compound & symmetry & theory & maximum phonon gap [1/cm] \\
\hline
SrAgS$_{2}$O$_{8}$ & P$\bar{1}$, #2 & ML-r2SCAN & 305 \\
CdCu$_{2}$SiSe$_{4}$ & I$\bar{4}$2m, #121 & ML-r2SCAN & 147 \\
Sr2GeO4 & Ama2 & ML-r2SCAN & 176 \\
Au$_{4}$RbFrP$_{2}$ & I$\bar{4}$m2, #119 & ML-r²SCAN+rVV10 & 162 \\
terbium(III) formate (Tb(HCO$_{2}$)$_{3}$) & R3m, #160 & ML-r²SCAN+U & 1369 \\
CoSmSi$_{2}$ & Cmcm, #63 & ML-r2SCAN & 30 \\
La2Hf2O7 & Fd-3m & ML-r2SCAN & 68 \\
AuZn$_{11}$Ti$_{6}$ & P4/mmm, #123 & ML-r2SCAN & 1 \\
MnNa$_{2}$Br$_{4}$ & Pnma, #62 & ML-r2SCAN & 21 \\
CaCl2 & Pnnm & ML-r²SCAN+rVV10 & 7 \\
NbFe$_{3}$Ba$_{3}$Si$_{2}$O$_{14}$ & P321, #150 & ML-r²SCAN+U & 105 \\
La$_{3}$Ca$_{2}$Sb$_{3}$O$_{14}$ & R$\bar{3}$m, #166 & ML-r2SCAN & 21 \\